Rough figures, taken from calculations and perturbed at random.

In this work, the electron barrier from CaO into BaSe₃ for the tetragonal BaSe₃(001)/cubic CaO(100) heterojunction at the approximate r2SCAN+rVV10 with HSE06 band edges level is about -3.72 eV.
Density functional theory with approximate r2SCAN+rVV10 with HSE06 band edges puts the electron barrier from BaSrTi₂O₆ into Si₃N₄ for the trigonal Si₃N₄(10-10)/tetragonal BaSrTi₂O₆(100) [perovskite (110)] heterojunction at about 4.36 eV.
For the tetragonal Pb₂ZrTiO₆(100) [perovskite (110)]/tetragonal CuGaSe₂(110) heterojunction, the approximate r2SCAN+rVV10 with HSE06 band edges electron barrier from CuGaSe₂ into Pb₂ZrTiO₆ is about -0.63 eV.
The value we adopt for the approximate r2SCAN+rVV10 with HSE06 band edges electron barrier from V₂MoO₈ into CaZn₂P₂ of the trigonal CaZn₂P₂(10-11)/orthorhombic V₂MoO₈(010) heterojunction is about 1.08 eV.
Within the approximate r2SCAN+rVV10 with HSE06 band edges approximation, the electron barrier from BaCO₃ into HfSe₃ for the monoclinic HfSe₃(001)/orthorhombic BaCO₃(101) heterojunction takes the value about -5.05 eV.
